{"compound": "tin (Sn)", "space_group": "I41/amd", "system": "Au at infinite dilution", "method": "ML-r2SCAN", "heat of solution from its element [eV]": 0.1}
{"compound": "ML Bi2Se3 on a NbC(100) electrode", "method": "ML-r2SCAN+rVV10", "unrelaxed work of separation [J/m²]": 0.7}
{"compound": "amorphous Zn15As20Te65", "method": "ML-r2SCAN+rVV10", "remark": "a learned potential made the glass", "density [g/cm³]": 5.5}
{"compound": "Ba7Mg2Hg7O16", "space_group": "Pnma", "system": "K on Mg's site", "method": "ML-r2SCAN+rVV10 with HSE06 band edges", "remark": "further charges may be stable", "transition level above valence band (0/-1) [eV]": 0.9}
{"compound": "CrIn4Ni6Sn", "space_group": "P-6m2", "method": "ML-r2SCAN", "predicted band gap [eV]": 0.0}
{"compound": "amorphous Ga0.15Sb0.09Se0.76", "method": "ML-r2SCAN", "remark": "a learned potential made the glass", "static dielectric constant": 14}
{"compound": "Na3LiCoTeO6", "space_group": "Cm", "method": "ML-r2SCAN+rVV10", "electron effective mass [electron masses]": 0.5}
{"compound": "amorphous La0.34Hf0.28Al0.2Ti0.18O1.73", "method": "ML-r2SCAN", "remark": "a learned potential made the glass", "static dielectric constant": 20}
{"compound": "BaIn2Al2", "space_group": "I4/mmm", "method": "ML-r2SCAN", "bulk modulus [GPa]": 48}
{"compound": "Mn4BPd4C5", "space_group": "Amm2", "method": "ML-r2SCAN", "shear modulus [GPa]": 77}
{"compound": "AgLiN2H4S2O6", "space_group": "P21", "method": "ML-r2SCAN", "static dielectric constant": 5.9}
{"compound": "ZnGa2SiSb4(102) surface", "space_group": "I-42m", "method": "ML-r2SCAN", "ionization energy [eV]": 4.8}
{"compound": "amorphous aluminum tellurium oxynitride (Te/(Al+Te) = 0.44, N/(N+O) = 0.47)", "method": "ML-r2SCAN+rVV10", "remark": "a learned potential made the glass", "formation energy [eV/atom]": -1.5}
{"compound": "ScZrFeCu", "space_group": "F-43m", "system": "pair of Cu_Fe and Fe_Cu antisite defects, charge: 0", "method": "ML-r2SCAN", "energy to exchange two nearby atoms [eV]": -0.2}
{"compound": "magnesium carbonate (MgCO3)", "space_group": "R-3c", "system": "H-for-O substitution", "method": "ML-DD-RSH-CAM", "remark": "further charges may be stable", "transition level above valence band (+1/0) [eV]": 6.0}
{"compound": "amorphous Al37Y33Si18La12 oxide", "method": "ML-r2SCAN with HSE06's shift", "remark": "a learned potential made the glass; this method failed a lab check", "predicted Tauc gap [eV]": 6.1}